Estimates from a network trained on simulations (not simulated directly).

Calculations on LuHf<sub>3</sub>Zr<sub>4</sub>ZnC<sub>7</sub> (Cmc2<sub>1</sub>) with ML-r2SCAN meta-GGA yield a c<sub>V</sub>(298 K) of 0.26 J/(g K). Calculations on FeNiAg<sub>2</sub>F<sub>8</sub> (P2<sub>1</sub>/c) with ML-r²SCAN+U yield a c<sub>V</sub>(298 K) of 0.54 J/(g K). With ML-r²SCAN+rVV10, we obtain for Na<sub>12</sub>Se<sub>2</sub>S<sub>5</sub>O<sub>5</sub> (P2<sub>1</sub>/c) a c<sub>V</sub>(298 K) of 0.78 J/(g K). Calculations on BiIn2NpO8 (Cmmm) with ML-r2SCAN meta-GGA yield a c<sub>V</sub>(298 K) of 0.30 J/(g K). Calculations on Ba<sub>3</sub>MnTa<sub>2</sub>O<sub>9</sub> (C2/c) with ML-r²SCAN+U yield a c<sub>V</sub>(298 K) of 0.32 J/(g K). Calculations on PrOBr (P4/nmm) with ML-r2SCAN meta-GGA yield a c<sub>V</sub>(298 K) of 0.28 J/(g K). With ML-r2SCAN meta-GGA, we obtain for In<sub>3</sub>(B<sub>12</sub>H<sub>12</sub>)Cl (R-3m) a c<sub>V</sub>(298 K) of 0.59 J/(g K). Calculations on Ca3CoGa3 (C2/m) with ML-r2SCAN meta-GGA yield a c<sub>V</sub>(298 K) of 0.43 J/(g K). With ML-r2SCAN meta-GGA, we obtain for Th<sub>2</sub>InGdO<sub>7</sub> (Imma) a c<sub>V</sub>(298 K) of 0.27 J/(g K). With ML-r²SCAN+rVV10, we obtain for Tl<sub>2</sub>OsCl<sub>6</sub> (I4/mmm) a c<sub>V</sub>(298 K) of 0.26 J/(g K). Calculations on AlGaAs<sub>2</sub>S<sub>8</sub> (P2<sub>1</sub>) with ML-r²SCAN+rVV10 yield a c<sub>V</sub>(298 K) of 0.52 J/(g K). With ML-r²SCAN+U, we obtain for K<sub>3</sub>GdV<sub>4</sub>O<sub>14</sub> (Pmmn) a c<sub>V</sub>(298 K) of 0.60 J/(g K).